ML-DFT (r2SCAN) predicts that Hf2Rb (space group P63/mmc) has an electrical resistivity at 300 K of 71 micro-ohm cm.
ML-r²SCAN+rVV10 gives BaCr2SnS5 (space group I4/mmm) a modulus of rigidity of 26.7 GPa.
ML-r²SCAN+rVV10 predicts that TlPm3Te2 (space group C2/c) has a modulus of rigidity of 32.1 GPa.
ML-r²SCAN+rVV10 gives cubic CdSe(110)/HfSiO4(101) (remark: this method failed a lab check) an ideal work of separation of 0.67 J m⁻².
ML-r²SCAN with HSE06 band edges predicts that N substituting for S in CdCaS2 (space group Pna21) (under the most favorable growth conditions for the defect) (remark: further charges may be stable) has a midgap formation energy of 2.94 eV.
ML-r²SCAN+rVV10 gives amorphous Cu38Hf34W28 oxide (remark: a learned potential made the glass) an energy of formation of -2.51 eV atom⁻¹.
ML-r²SCAN+rVV10 with HSE06 band edges gives MgPSe3(0001)/InP(110) a VBO (film − the substrate) of -1.26 eV.
an ML model of a learned potential gives Mg21.4Al14.7Ta5.9O58.1 glass a mass density (ρ) of 4.11 g/cm^3.
ML-r²SCAN+rVV10 predicts that Si17.5Al11.8La8.7O54.6N7.4 glass (remark: a learned potential made the glass) has a mass density (ρ) of 3.75 g/cm^3.
ML-DFT (r2SCAN) predicts that germanium-silicon-arsenic glass (43 at.% Ge, 14 at.% Si and 43 at.% As) (remark: a learned potential made the glass) has a zero-frequency dielectric constant of 19.0.
ML-r²SCAN+rVV10 with HSE06 band edges gives the ZrS3 monolayer/Zn(0001) interface (remark: this method failed a lab check) an electron barrier height of 0.09 eV.
ML-r²SCAN+U+rVV10 predicts that TiNbFe2O6 (space group C2) has a modulus of rigidity of 61 GPa.
ML-DFT (r2SCAN) predicts that HfZr2ZnP3 (space group Pnnm) has an E_form of -1.17 eV atom⁻¹.
ML-DFT (r2SCAN) gives Co2ReGa (space group Pm) an E_form of 0.01 eV atom⁻¹.
ML-hybrid DFT (HSE06) predicts that Rb2AsF5 (space group P212121) has a high-frequency relative permittivity of 2.12.
ML-r²SCAN with HSE06 band edges gives ZrCo2/3C-SiC(100) (remark: this method failed a lab check) an electron barrier height of 0.48 eV.